Estimates, from a fitted model

Columns: ML-estimated coefficient of thermal conductivity [W/(m K)]; ML-estimated highest phonon frequency [cm-1]; ML-estimated melting point T_m [K]; ML-estimated enthalpy of formation [eV/atom]; ML-estimated Debye temperature Θ_D [K]
Mn0.8Zn0.2Te, 2.53 210 1261 -0.53 172
TmHfSb (I4/mmm), 10.6 180 2274 -0.83 215
Cd2Ge, 12.1 140 711 0.01 231
Ca0.5Sr0.5HCl, 1.97 860 1142 -1.78 340
KAgGe8Te2Se7, 0.54 260 805 -0.32 186
K3InS3, 1.24 320 1084 -1.29 209
MnVS3, 2.48 390 1276 -1.00 327
AlP0.54Sb0.46, 16.7 430 1613 -0.51 374
Cs3Bi2Br6Cl3, 0.220 240 878 -1.45 128
Sr2ZnAs2, 1.52 210 1540 -1.05 272
MgSnP0.84As1.16, 4.02 350 1072 -0.40 289
PdTe0.86Bi0.14, 10.6 190 1104 -0.39 192
AgP3O5, 2.26 1200 723 -1.72 280
TaPSe3, 2.31 470 1199 -0.61 202
Ca0.8Sr0.2F2, 4.26 370 1532 -4.24 468
Ba3Sn2Au6, 9.3 140 1194 -0.65 145
Mn0.7275Zn0.2425Fe0.02Mg0.005CO3, 3.41 1500 1193 -1.79 501
VSiTe3, 1.43 510 1159 -0.39 216
RhAsS, 14.2 390 1635 -0.73 430
B3AsSe6, 2.53 840 675 -0.20 178
K2RuCl6 (C2/m), 0.99 350 706 -1.48 175
B3GdO10Sr4, 1.53 1300 1780 -3.25 408
Ba5Ga2Sb6, 0.91 190 1308 -0.97 191
S0.8O0.2, 2.38 870 375 -0.32 194